Estimates for ideal, clean interfaces

Within estimated r2SCAN+rVV10, VNi3(001) with a Fe3Al2Si4(001) overlayer is found to have an interface separation energy of 4.57 J/m2. Pd7Se4(010) with a Nb5N6(10-12) overlayer was studied in estimated r2SCAN+rVV10, where its interface separation energy equals 2.2 J/m2. ZrSiS(001) with a CrSb(0001) overlayer was studied in estimated r2SCAN+rVV10, where its interface separation energy equals 0.98 J/m2. P-3m1 Ni2In3(01-11) on Fd-3m Ge(100) was studied in estimated r2SCAN+rVV10 (remark: this method failed a lab check: work of separation), where its interface separation energy equals 1.88 J/m2. Within estimated r2SCAN+rVV10, Re(0001) with a Nb3Te(111) overlayer is found to have an interface separation energy of 4.14 J/m2. Within estimated r2SCAN+rVV10, Pm-3m CsAu(110) on I-42d ZnSnAs2(110) is found to have an interface separation energy of 0.68 J/m2. Within estimated r2SCAN+rVV10, SrPo(100) with a SrRuO3(010) overlayer (remark: this method failed a lab check: work of separation) is found to have an interface separation energy of 1.24 J/m2. La2O2Se(0001) with a RuAl(100) overlayer was studied in estimated r2SCAN+rVV10 (remark: this method failed a lab check: work of separation), where its interface separation energy equals 1.9 J/m2. Within estimated r2SCAN+rVV10, LiNbO2(0001) with a MgAl2C2(0001) overlayer is found to have an interface separation energy of 0.6 J/m2. Ba2MgWO6(100) with a CaS(100) overlayer was studied in estimated r2SCAN+rVV10, where its interface separation energy equals 1.55 J/m2. Within estimated r2SCAN+rVV10, NbO(100) with a LiPb(11-20) overlayer is found to have an interface separation energy of 2.02 J/m2. Within estimated r2SCAN+rVV10, hexagonal CdS(11-20) with a PdTe(10-10) overlayer (remark: this method failed a lab check: work of separation) is found to have an interface separation energy of 0.3 J/m2. a CuAu(101)/brookite-structured TiO2(001) stack was studied in estimated r2SCAN+rVV10 (remark: this method failed a lab check: a work of adhesion's change between two substrates), where its work of interfacial separation per unit area equals 0.81 J/m2. P63/mmc TaS2(0001) on Aem2 Bi2TeO5(100) was studied in estimated r2SCAN+rVV10 (remark: this method failed a lab check: work of separation), where its interface separation energy equals 0.38 J/m2. Within estimated r2SCAN+rVV10, LiO(0001) with a GaS(0001) overlayer is found to have an interface separation energy of 0.37 J/m2. Within estimated r2SCAN+rVV10, NdPt2(100) with a Pt(111) overlayer is found to have an interface separation energy of 3.85 J/m2.